Formula	Space group	Method	Remark	Bandgap calculated with spin–orbit coupling (SOC) [eV]
Ca5Te5S2	C2/m	ML-r2SCAN+rVV10	-	0.63
Nb2SnTe4	P-43m, #215	ML-HSE06	-	0.35
Al6Ga25Ir4Rh5	Pm, #6	ML-r2SCAN	-	0.00
CsBeVS3	Cmcm, #63	ML-HSE06+D3	-	1.76
Tl2AgUCl8	P2/m	ML-r2SCAN+U	-	0.83
Cs2MgBr3Cl	Immm	ML-HSE06	-	5.23
Cs6Au2Br3Cl	C2/m, #12	ML-r2SCAN+rVV10	-	3.44
CaCu4O3	P-1, #2	ML-r2SCAN	-	0.69
SrPt2S3	P41212	ML-HSE06	-	2.20
MgAu8Sn2	C2/m	ML-r2SCAN	-	0.00
CaLu2Mn2Se5O3	C2/c	ML-r2SCAN	-	0.03
Ac2Si2Se7	P21/c, #14	ML-r2SCAN	-	2.37
Nb2CrRh3	P63/mmc, #194	ML-r2SCAN	-	0.00
CaLa2Ta2	P4/mbm, #127	ML-r2SCAN+rVV10	-	0.00
Ti5Pt6Si	Immm	ML-r2SCAN	-	0.00
SrCa2Bi	Pnma, #62	ML-r2SCAN	-	0.01
ThCu4Cd	F-43m, #216	ML-r2SCAN	-	0.00
YLaPt4In2	P-6m2, #187	ML-r2SCAN	-	0.00
BaAu4F12	Im-3m	ML-HSE06	-	0.13
Sr2RhPd3Pt4	P-4m2, #115	ML-r2SCAN+rVV10	-	0.00
Rb2La2SnO6	I213, #199	ML-HSE06	-	4.32
Rb3KTh2Te6	C2/m, #12	ML-r2SCAN+rVV10	-	1.93
K6ReGe4S3O10	Pnnm, #58	ML-r2SCANh	-	2.82
Y2Rh9Sn	P4/mmm, #123	ML-r2SCAN	-	0.00
S2H7Gd5O4	P21/c, #14	ML-HSE06	-	3.52
Tl2CdSiS4	I-42m	ML-HSE06	-	1.45
Rb2C3	Fmmm, #69	ML-HSE06	-	2.66
ErPtGe	Pnma, #62	ML-r2SCAN	4f levels left out	0.00
Al2BiSnSe4	R3m, #160	ML-r2SCAN	-	0.00
CuMo(CN)4	Cmcm, #63	ML-HSE06	-	2.41
Na2HfAsP	P3m1	ML-HSE06	-	0.44
InRhS3	R-3, #148	ML-r2SCAN	-	0.97